Surrogate-model predictions

{"formula": "monoclinic ZrO2", "sg": "P21/c", "case": "Ba–H defect pair (Ba_Zr–H_i)", "xc": "ML-estimated hybrid DFT (HSE06)", "remark": "shallow levels aren't counted", "(+/−) transition level above the valence band [eV]": 1.44}
{"formula": "monoclinic HfO2", "sg": "P21/c", "case": "La on Hf's site next to interstitial O", "xc": "ML-hybrid DFT (HSE06)", "remark": "shallow levels aren't counted", "(0/−) acceptor level above the valence band [eV]": 1.26}